# Properties predicted by machine learning for possibly hypothetical materials (not simulated directly)

ML-r2SCAN gives a dilute Fe impurity in Ti (titanium) [P6_3/mmc] an E_sol relative to the pure solute element of 0.63 eV.
ML-r2SCAN predicts that K2FrGeF7 [Cc] has an electron effective mass m* of 0.58 m0.
ML-HSE06 predicts that Mg2Ag3SbO6 [R-3] has a predicted energy gap of 2.35 eV.
ML-r2SCAN gives the Al host with Zn solute at T = 700 K a grain boundary segregation free energy of -0.16 eV.